AlGeSe (R-3m) | ML-r2SCAN and r2SCAN+rVV10 | static dielectric constant: 9.2
Na2CdGeO4 (Pc) | ML-r2SCAN | static dielectric constant: 6.24
Ba4As2Se (Cc) | ML-r2SCAN and HSE06 | static dielectric constant: 20.5
MnInWO6 (P4_2nm) | ML-r2SCAN+U, with HSE06's ε∞ | static dielectric constant: 24.5
FeTa2S6 (Cm) | ML-r2SCAN and r2SCAN+rVV10 | static dielectric constant: 15.3
Mg2BeO3 (Pmmn) | ML-r2SCAN+U+rVV10, with HSE06's ε∞ | static dielectric constant: 9.9
C15H12S4 (P2_12_12) | ML-r2SCAN | static dielectric constant: 4.03
Ba2SiO4 (P2_1/m) | ML-r2SCAN | static dielectric constant: 12.9
CaLa2Al2O7 (I4/mmm) | ML-r2SCAN | static dielectric constant: 27.0
ZnCdGe2P4 (C2) | ML-r2SCAN | static dielectric constant: 12.9
Au(AsF6)F (Imma) | ML-r2SCAN | static dielectric constant: 4.84
LuCr8In7O24 (P-4) | ML-r2SCAN+U and HSE06 | static dielectric constant: 18.3
Sc2O2Te (P31m) | ML-r2SCAN | static dielectric constant: 23.4
BaFe2O(BO3)2 (R32) | ML-r2SCAN+U and HSE06 | static dielectric constant: 7.2
Na3NbO4 (P2/c) | ML-r2SCAN | static dielectric constant: 12.7
Zn3Ti2O7 (Cmc2_1) | ML-r2SCAN | static dielectric constant: 70
BeFeSn2O6 (P1) | ML-r2SCAN+U and HSE06 | static dielectric constant: 11.8
Ac4La3Ga4BiTe8 (R-3m) | ML-r2SCAN and r2SCAN+rVV10 | static dielectric constant: 17.8
Sr6Ca3As4P2O24 (P4mm) | ML-r2SCAN | static dielectric constant: 12.9
MnGe7V8O32 (Fmm2) | ML-r2SCAN+U and HSE06 | static dielectric constant: 27.5
Ca2(NO3)(OH)3 (P-1) | ML-r2SCAN | static dielectric constant: 6.8
SrMo3Rh2O11 (Pa-3) | ML-PBEsol+U | static dielectric constant: 13.1
Sc3Ga5SiO14 (P3) | ML-r2SCAN | static dielectric constant: 16.2
stannite Ag2CdSnS4 | ML-r2SCAN and r2SCAN+rVV10 | static dielectric constant: 9.7
AgTaMoS4 (Pmma) | ML-r2SCAN | static dielectric constant: 13.4
Cr2(AsO4)Br (P2_1/c) | ML-r2SCAN+U and HSE06 | static dielectric constant: 9.0
SrZrV2Se8 (C2/m) | ML-r2SCAN | static dielectric constant: 19.7
Ra2NaLa2SbF16 (C2/c) | ML-r2SCAN | static dielectric constant: 9.5
C4H4CdN10 (Pbcn) | ML-r2SCAN and r2SCAN+rVV10 | static dielectric constant: 5.00
Ba2CaO2Br2 (I4/mmm) | ML-r2SCAN | static dielectric constant: 15.4
LiTlSi2O6 (C2/c) | ML-HSE06 | static dielectric constant: 8.5
PdO2 (C2/m) | ML-r2SCANh | static dielectric constant: 12.5